Machine-learning estimates (not simulated directly):

With ML-HSE, we obtain for Ca5AcAsP3 (P-1) an estimated electronic band gap of 0.33 eV.

With ML-HSE, we obtain for ZrSc12Al8FePd15 (P4/mmm) an estimated electronic band gap of 0.00 eV.